Estimated by a model fitted to DFT

ML-predicted HSE06 gives Ga substituting for Zr paired with an O atom at an interstitial site in monoclinic ZrO2 (remark: shallow levels aren't counted) a distance of the +1/0 level below the conduction band of 3.82 eV.